Approximate values: calculated results with some random noise added.

Approximate r²SCAN predicts the formation energy ΔEf per vacancy for gold-vacancy-assisted migration of gold-site cobalt in fcc Au (Fm-3m) to be 0.3 eV.
Method: approximate r²SCAN; property: formation energy ΔEf per vacancy; structure: tantalum-vacancy-assisted migration of tantalum-site magnesium in bcc Ta (Im-3m); value: about 3.51 eV.
When ruthenium-vacancy-assisted migration of ruthenium-site gallium in hcp Ru (P63/mmc) is treated with approximate r²SCAN, the formation energy ΔEf per vacancy is 2.77 eV.
We report the approximate r²SCAN formation energy ΔEf per vacancy for platinum-vacancy-assisted migration of platinum-site magnesium in fcc Pt (Fm-3m) as 0.61 eV.
The value we adopt for the approximate r²SCAN formation energy ΔEf per vacancy of nickel-vacancy-assisted migration of nickel-site aluminum in fcc Ni (Fm-3m) is about 1.2 eV.
For the formation energy ΔEf per vacancy of Cu migration by the vacancy mechanism in W (Im-3m, bcc, on W's site, paired with a vacancy of W), approximate r²SCAN yields about 3.6 eV.
Within the approximate r²SCAN approximation, the formation energy ΔEf per vacancy for molybdenum-vacancy-assisted migration of molybdenum-site tin in bcc Mo (Im-3m) takes the value about 2.83 eV.
The table lists the approximate r²SCAN formation energy ΔEf per vacancy for Re migration by the vacancy mechanism in Nb (Im-3m, bcc, on Nb's site, paired with a vacancy of Nb) as 2.3 eV.
Property: formation energy ΔEf per vacancy; system: Ti migration by the vacancy mechanism in Mo (Im-3m, bcc, on Mo's site, paired with a vacancy of Mo); approximate r²SCAN value: about 3.3 eV.
If you need the formation energy ΔEf per vacancy for gold-vacancy-assisted migration of gold-site tin in fcc Au (Fm-3m), approximate r²SCAN gives 0.40 eV.
Q: What is the approximate r²SCAN formation energy ΔEf per vacancy for W migration by the vacancy mechanism in Nb (Im-3m, bcc, on Nb's site, paired with a vacancy of Nb)? A: about 2.54 eV.
According to approximate r²SCAN, the formation energy ΔEf per vacancy for platinum-vacancy-assisted migration of platinum-site nickel in fcc Pt (Fm-3m) equals about 0.7 eV.
This section concerns gold-vacancy-assisted migration of gold-site vanadium in fcc Au (Fm-3m), whose formation energy ΔEf per vacancy in approximate r²SCAN is 0.30 eV.
Note that the approximate r²SCAN formation energy ΔEf per vacancy for Sn migration by the vacancy mechanism in Ni (Fm-3m, fcc, on Ni's site, paired with a vacancy of Ni) is about 1.56 eV.
As for tungsten-vacancy-assisted migration of tungsten-site zirconium in bcc W (Im-3m), the formation energy ΔEf per vacancy with approximate r²SCAN comes out at 3.6 eV.
When tantalum-vacancy-assisted migration of tantalum-site indium in bcc Ta (Im-3m) is treated with approximate r²SCAN, the formation energy ΔEf per vacancy is 3.1 eV.
The approximate r²SCAN value of the formation energy ΔEf per vacancy for niobium-vacancy-assisted migration of niobium-site germanium in bcc Nb (Im-3m) is about 3.00 eV.
